Estimates from a network trained on simulations

Within ML-r2SCAN+rVV10 shifted to the HSE06 gap, N12H14O2Mo [P-1, #2] is found to have an efficiency of an ideal solar cell 0.5 μm thick by direct absorption of 0.2 %. RbBeScS3 [Cmcm, #63] was studied in ML-r2SCAN shifted to the HSE06 gap, where its efficiency of an ideal solar cell 0.5 μm thick by direct absorption equals 3.1 %.